Estimates for ideal, clean interfaces

When Pm-3m LaPd3(100) on top of Fm-3m Ag(111) is calculated with surrogate r2SCAN+rVV10, the work of separation is 2.54 J/m².
We ran surrogate r2SCAN+rVV10 on P3121 IrGe4(10-11) on top of P-3m1 Sc2C(0001) and found that its work of separation is 2.91 J/m².
We ran surrogate r2SCAN+rVV10 on R-3m LiPb(10-11) on top of Cmcm YSi(111) and found that its work of separation is 1.33 J/m².
We ran surrogate r2SCAN+rVV10 on the TiAl(101)–B-type pentoxide-structured Nb2O5(111) interface (remark: this method failed a lab check: a work of adhesion's change between two substrates) and found that its work of separation is 2.27 J/m².
We ran surrogate r2SCAN+rVV10 on P6422 TaSi2(10-10) on top of P42/mnm SnO2(110) (remark: this method failed a lab check: work of separation) and found that its work of separation is 2.48 J/m².
When P63/mmc C(0001) on top of Pnnm RuP2(010) is calculated with surrogate r2SCAN+rVV10 (remark: this method failed a lab check: work of separation), the work of separation is 0.37 J/m².
We ran surrogate r2SCAN+rVV10 on P4/mmm MnPd(101) on top of Pa-3 FeS2(100) (remark: this method failed a lab check: work of separation) and found that its work of separation is 1.92 J/m².
When P63/mmc PtSn(10-10) on top of I4/mcm Ta2B(001) is calculated with surrogate r2SCAN+rVV10, the work of separation is 3.07 J/m².
We ran surrogate r2SCAN+rVV10 on R-3m RbErO2(10-14) on top of Fm-3m RbBr(110) and found that its work of separation is 0.34 J/m².
We ran surrogate r2SCAN+rVV10 on P42/nmc Nb4O5(100) on top of Cmc21 Sr2Nb2O7(010) (remark: this method failed a lab check: work of separation) and found that its work of separation is 1.94 J/m².
When Pnma CsPbBr3(010) on F-43m AlP(110) is calculated with surrogate r2SCAN+rVV10, the work of separation is 0.67 J/m².
We ran surrogate r2SCAN+rVV10 on P-3m1 HfTe2(0001) on top of Pm-3m VRh3(110) and found that its work of separation is 1.63 J/m².
We ran surrogate r2SCAN+rVV10 on the Re(0001)–orthorhombic perovskite-structured YAlO3(001) interface (remark: this method failed a lab check: a work of adhesion's change between two substrates) and found that its work of separation is 1.74 J/m².
When P63/mcm Sc5Ge3(10-11) on top of R-3m RbSmS2(10-14) is calculated with surrogate r2SCAN+rVV10 (remark: this method failed a lab check: work of separation), the work of separation is 1.34 J/m².
When I4/mcm TiSb2(112) on top of R3m MoS2(0001) is calculated with surrogate r2SCAN+rVV10 (remark: this method failed a lab check: work of separation), the work of separation is 0.48 J/m².
We ran surrogate r2SCAN+rVV10 on P6/mmm NbAu2(10-11) on top of P63/mcm Hf5Ge3(10-11) and found that its work of separation is 3.55 J/m².
When R3c BiFeO3(11-20) on top of Pnma LaGaO3(100) is calculated with surrogate r2SCAN+rVV10, the work of separation is 2.9 J/m².
We ran surrogate r2SCAN+rVV10 on I4/mmm NbGa3(001) on top of Fm-3m NaCl(100) (remark: this method failed a lab check: work of separation) and found that its work of separation is 0.76 J/m².
When Pm-3m YMg(110) on top of Pa-3 PdSb2(110) is calculated with surrogate r2SCAN+rVV10, the work of separation is 2.7 J/m².
When F-43m LiZnN(100) on top of Fm-3m SrCl2(110) is calculated with surrogate r2SCAN+rVV10, the work of separation is 0.74 J/m².
When Im-3m Na(100) on top of P-3m1 BaMg2P2(10-11) is calculated with surrogate r2SCAN+rVV10 (remark: this method failed a lab check: work of separation), the work of separation is 0.47 J/m².
We ran surrogate r2SCAN+rVV10 on Imm2 Cu2GeTe3(010) on top of Fm-3m LuN(100) (remark: this method failed a lab check: work of separation) and found that its work of separation is 0.67 J/m².
When Fm-3m PbSe(111) on top of Pnma Cd2GeAs4(100) is calculated with surrogate r2SCAN+rVV10, the work of separation is 0.51 J/m².
When the Ru(0001)–andalusite-structured Al2SiO5(101) interface is calculated with surrogate r2SCAN+rVV10 (remark: this method failed a lab check: a work of adhesion's change between two substrates), the work of separation is 1.08 J/m².
We ran surrogate r2SCAN+rVV10 on the Sc(0001)–rock salt-structured HfN(110) interface (remark: this method has passed no lab check, and failed one on pairs that react) and found that its work of separation is 3.88 J/m².
We ran surrogate r2SCAN+rVV10 on Fm-3m Cu(111) on top of Cmcm YSi(010) and found that its work of separation is 2.41 J/m².
We ran surrogate r2SCAN+rVV10 on P213 CoSi(111) on top of Pm-3m HfRu(100) and found that its work of separation is 5 J/m².
We ran surrogate r2SCAN+rVV10 on P6/mmm VB2(10-12) on top of Fm-3m GeTe(111) (remark: this method failed a lab check: work of separation) and found that its work of separation is 2.39 J/m².
When Cmme Pb2OClF(010) on top of Fm-3m CrN(100) is calculated with surrogate r2SCAN+rVV10, the work of separation is 0.71 J/m².
We ran surrogate r2SCAN+rVV10 on Fd-3m SrPd2(100) on I41/amd Mg2NF(001) (remark: this method failed a lab check: work of separation) and found that its work of separation is 1.2 J/m².
When Cmcm Fe3Al2Si4(010) on top of Pm-3n V3Sb(110) is calculated with surrogate r2SCAN+rVV10, the work of separation is 5.11 J/m².
We ran surrogate r2SCAN+rVV10 on Fm-3m Co(111) on top of F-43m InAs(111)A (remark: this method failed a lab check: work of separation) and found that its work of separation is 2.28 J/m².